Surrogate-model predictions

formula, method, remark, work of separation [J/m²]
P63/mcm Zr5Al3C(10-10) grown on P-6m2 NbN(10-12), ML-r2SCAN+rVV10, -, 3.74
F-43m GaSb(110) grown on Pnnm OsSb2(010), ML-r2SCAN+rVV10, -, 1.38
I4/mmm Gd2BiO2(001) grown on P6/mmm NbB2(0001), ML-r2SCAN+rVV10, -, 3.28
P6422 TaSi2(10-10) grown on Ccce AuSn4(010), ML-r2SCAN+rVV10, -, 2.04
Ba(110)/Li3PO4(010) (lithiophosphate type) stack, ML-r2SCAN+rVV10, this method failed a lab check: a work of adhesion's change between two substrates, 0.48
Fm-3m Co2MnGe(110) grown on P4/mmm Sr2Nb5O9(001), ML-r2SCAN+rVV10, -, 1.79
C2/c Pd5B2(100) on Pm-3m LuPd(111), ML-r2SCAN+rVV10, -, 3.81
Ga(010)/V-terminated V3Si(111) (A15 type) stack, ML-r2SCAN+rVV10, "this method has passed no lab check, and failed one on pairs that react", 3.73
Pm-3n Nb3Au(100) on P21/m ZrTe3(001), ML-r2SCAN+rVV10, -, 2.22
Fd-3m LiGa(111) grown on I4/m Nb5Te4(100), ML-r2SCAN+rVV10, -, 0.4
I4/mmm In(101) grown on P3121 Te(10-10), ML-r2SCAN+rVV10, this method failed a lab check: work of separation, 0.56
Fm-3m YP(100) grown on I41/amd Sn(100), ML-r2SCAN+rVV10, -, 0.86
P63/mmc TiSe(10-10) grown on Fm-3m InTe(100), ML-r2SCAN+rVV10, -, 0.69
Fm-3m ScAs(100) grown on P-4m2 InGaSb2(001) [zincblende (100)], ML-r2SCAN+rVV10, this method failed a lab check: work of separation, 0.72
R-3m B6O(10-11) on Cmcm SnSe(010), ML-r2SCAN+rVV10, -, 1.67
Pm-3m RbCaF3(100) grown on Fm-3m CaS(100), ML-r2SCAN+rVV10, -, 0.64